Compound & Theory & Remark & Result \\
\hline
antimony contact on aluminum antimonide (110) & ML-r²SCAN & - & interface energy E_int 0.58 J/m^2 \\
indium arsenide covered by a-SiO1.71N0.19 & ML-r²SCAN with hybrid band edges & a learned potential made the glass; this method failed a lab check & electron barrier height 4.94 eV \\